Neural-network predictions for known or invented materials (not simulated directly):

## Fe₄NbTi₅ [#123]
ML-r2SCAN results
energy of the lowest-lying plasmon: 11.1 eV

## Al₃AuPt₂ [#166]
ML-r2SCAN results
DOS at EF with SOC: 0.238 per eV per atom